Output of a DFT surrogate for real and hypothetical materials (not simulated directly).

When the (01-11) surface of Ni3SrNb2O9 in P-3m1 (from the bulk band edges) is calculated with ML-HSE, the ionization potential (IP) is 6.51 eV.

When a (110)-oriented Mo₂OsIrN surface in Pmma is calculated with ML-r²SCAN, the surface formation energy is 2.88 J/m².

We ran ML-GGA-PBEsol on a (001)-oriented Ta₅AlSbAs₃ surface in I4/mcm and found that its electron work function is 4.70 eV.

When cubic calcium(111) on hexagonal Ba₄Ta₂O₉(0001) is calculated with ML-r²SCAN+rVV10 (remark: this method failed a lab check), the interfacial work of separation is 0.67 J/m².

When Hg₂UO₂(MoO₄)₂ in P1̄ is calculated with ML-DD-r²SCANH with spin-orbit coupling, the estimated band gap is 3.99 eV.

When Zr on Y's site in Y2Si2O7 in P21/c is calculated with ML-r²SCAN with HSE06 band edges (remark: further charges may be stable), the transition level ε(+1/0) measured from the VBM is 5.25 eV.

We ran ML-r²SCAN+rVV10 on columbite-type magnesium niobate (100) on orthorhombic zinc diarsenide (100) (remark: this method failed a lab check) and found that its interfacial work of separation is 0.98 J/m².

When a Cl_O center in podlesnoite (BaCa₂(CO₃)₂F₂) (under the most favorable growth conditions for the defect) is calculated with ML-r²SCAN with HSE06 band edges (remark: further charges may be stable), the E_form (E_F at midgap) is 3.14 eV.

When amorphous Ga79La12N9 oxide is calculated with ML-r²SCAN+rVV10 (remark: a learned potential made the glass), the mass density is 5.29 g/cm^3.

We ran an ML model of a learned potential on amorphous aluminum magnesium strontium silicon oxide (Al₀.₃₉Mg₀.₃₃Sr₀.₁₉Si₀.₀₉O₁.₂₈₅) and found that its mass density is 3.21 g/cm^3.

When the lanthanum scandate/strontium hafnate heterojunction, (001) orientation, at the in-plane lattice constant of BaHf₀.₅Sn₀.₅O₃ is calculated with an ML model of a dielectric-dependent hybrid + spin-orbit coupling (remark: this method failed a lab check), the CBO (second layer relative to the first layer) is -0.21 eV.

We ran ML-r²SCAN on Sr2AgMoO6 in P21/c and found that its hole mass is 1.56 m_e.